Surrogate-model predictions

With ML-predicted HSE06, we obtain for As migration by the vacancy mechanism in SiC (F-43m) (3C, on Si's site, paired with a vacancy of Si, charge -2) a migration barrier of 3.48 eV. Calculations on the Ag-Zn pair (AgGa–ZnGa) in gallium mononitride with ML-predicted HSE06 yield a complex binding energy for (Ag_Ga-Zn_Ga)^{3-} from Ag_Ga^{2-} + Zn_Ga^{-} (positive = bound) of -0.91 eV.